Estimates, from a fitted model

Columns: ML-estimated band gap [electron volts]; ML-estimated modulus of compression [GPa]; ML-estimated melting point [kelvins]; ML-estimated dielectric constant; ML-estimated hardness [GPa]
Br13Cr6Li is 2.3, 21.1, 926, 6.5, 1.34
Rb0.9K0.1CdZrF7 is 7.3, 38.0, 1073, 8.0, 2.04
monoclinic CsGdO6Si2 (#15) is 6.3, 64, 1651, 8.5, 6.3
Li0.95Tl0.05CoAsO4 is 3.5, 84, 1340, 8.8, 4.43
Ga5Se8Tl is 2.4, 35.7, 1126, 11.9, 2.90
orthorhombic InPb3Se6 (#36) is 0.9, 34.8, 917, 59, 1.01
Ag2CdS4Si is 2.7, 61, 1206, 8.6, 1.94
As2MgSn is 1.1, 54, 1051, 12.1, 3.63
N2NbO is 1.8, 177, 1514, 22.4, 12.5
MgNaP is 1.9, 42.5, 1365, 12.6, 3.19
Ba2W0.04Mo0.96O4 is 0.54, 116, 1757, 21.3, 6.4
Mo0.24W0.76O2 is 0.9, 254, 1981, 18.6, 13.8
C4Ca2N6Ni is 3.1, 68, 1203, 7.9, 4.93
hexagonal Gd0.96Sc0.04FeO3 (#185) is 2.1, 178, 1988, 24.3, 9.0
monoclinic Br4Ir (#13) is 1.1, 14.2, 521, 5.6, 1.19
monoclinic Ag3Nb2SbSe11 (#9) is 1.1, 28.6, 929, 15.4, 1.79
KO6Se2Yb is 3.4, 37.1, 1150, 8.6, 3.41
K2Cu3(SO3)4 is 2.9, 27.9, 699, 6.3, 2.77
MgAg2SnSe4 is 1.5, 44.1, 1119, 9.2, 1.52
rhombohedral Mn0.8Cu0.2I2 (#166) is 3.5, 18.6, 819, 7.4, 0.97
KO10Sr2Ta3 is 3.8, 105, 1925, 42.6, 7.8
dipotassium hexafluorostannate is 7.4, 26.3, 979, 6.9, 1.02
AgPrSe2 is 1.6, 57, 1478, 18.5, 1.34
KLaPdS3 is 1.7, 38.6, 1335, 11.5, 2.13